Surrogate-model predictions

ZrSiO4 (I41/amd), Pt atom at an interstitial site [0], zircon-type | estimated r2SCAN | energy barrier for diffusion (excluding formation) 0.61 eV
wurtzite BeO, Cr_i in charge state +3 | ML-predicted HSE06 | rate-limiting migration barrier 2.06 eV
monoclinic HfO2, nearest-neighbour pair of substitutional Se on the O site and Lu on the Hf sublattice | ML-estimated HSE06 | binding energy associated with Lu_Hf(-1) + Se_O(+8) → Lu_Hf–Se_O(+7) 1.89 eV
rutile SnO2 (P42/mnm), Nb_Sn-S_O complex | surrogate HSE06 (remark: shallow levels aren't counted) | position of the +7/+5 level above the VBM 0.47 eV
crystalline InGaZnO4, with Ga and Zn ordered in rows, Sb in place of one Ga atom paired with a missing O atom | ML-HSE06 (remark: shallow levels aren't counted) | transition level above valence band (+4/+2) 1.06 eV
anatase TiO2 (I41/amd), vacancy of Ti next to interstitial Co | ML-predicted HSE06 | complex binding energy for total charge +2 1.4 eV
zinc-blende SiC, one Na atom in place of a host C atom directly beside P on the C sublattice | ML-predicted HSE06 | binding energy of the +2 complex -0.01 eV
wurtzite GaN, first-neighbour pair formed by Hf on the Ga sublattice and a single Cu interstitial | ML-HSE06 | binding energy associated with Hf_Ga(+1) + Cu_i(+2) → Hf_Ga–Cu_i(+3) -0.84 eV
sinoite (Si2N2O), substitutional Be on the Si sublattice next to substitutional Ca on the Si sublattice | estimated HSE06 | energy gain upon Be_Si(0) + Ca_Si(0) → Be_Si–Ca_Si(0) 2.39 eV
rhombohedral YOF, interstitial Au atom in the +3 charge state | ML-predicted HSE06 | rate-limiting migration barrier 1.85 eV
C (Fd-3m, no. 227), cobalt interstitial neighboring substitutional vanadium | ML-HSE | binding energy (positive if they attract) (vanadium_C(-1) + Co_i(0) → vanadium_C–Co_i(-1)) 1.77 eV
silicon, interstitial Cr atoms in the +2 charge state | estimated HSE06 | migration barrier 0.86 eV
zinc-blende BAs, first-neighbour pair formed by Al on the B sublattice and the Y_B substitutional defect | surrogate HSE06 | binding energy when E_F lies at the valence band's top -0.07 eV
Ga2O3 (C2/m), Mo migration by the vacancy mechanism, β-phase, on Ga's site, paired with a vacancy of Ga, charge -3 | surrogate r2SCAN | rate-limiting migration barrier 2.39 eV
bulk hexagonal BN, complex of a H atom at an interstitial site and an extra, interstitial Mn atom | ML-HSE06 | complex binding energy for total charge +1 3.32 eV
CdTe, +4 state of mobile interstitial Ge, zinc-blende | ML-r2SCAN | migration barrier 1.27 eV
β-Si3N4, Nb at a Si site paired with a Re atom occupying a Si site | surrogate HSE06 | binding energy (positive if they attract) (Nb_Si(0) + Re_Si(0) → Nb_Si–Re_Si(0)) 1.02 eV
2H-WSe2, Mg at a W site beside Ge in place of one W atom | ML-estimated HSE06 (remark: shallow levels aren't counted) | transition level above valence band (-2/-3) 1.28 eV
HfSiO4 (I41/amd), Sb at a site normally held by Hf with the H interstitial as its nearest neighbour | surrogate HSE06 | binding energy (positive if they attract) (Sb_Hf(-2) + H_i(-1) → Sb_Hf–H_i(-3)) -0.33 eV
GaP (F-43m), Ca_i [+2], zinc-blende | ML-estimated HSE06 | migration enthalpy 1.46 eV
α-quartz SiO2, interstitial H with interstitial K as its nearest neighbour | surrogate HSE06 (remark: shallow levels aren't counted) | ε(0/-2) − E_V 7.69 eV
quartz-type GeO2, B on Ge's site next to interstitial Cr | ML-estimated HSE06 | binding energy associated with B_Ge(-1) + Cr_i(+1) → B_Ge–Cr_i(0) 1.7 eV
ceria (CeO2) (Fm-3m), nearest-neighbour configuration of interstitial Ni and one Cl atom in place of a host O atom | ML-estimated HSE06 | binding energy (positive if they attract) (Cl_O(+1) + Ni_i(+2) → Cl_O–Ni_i(+3)) 0.08 eV
wurtzite AlN (P63mc), V_N-Mn_i complex | ML-estimated HSE06 (remark: shallow levels aren't counted) | transition level below conduction band (+2/+1) 2.99 eV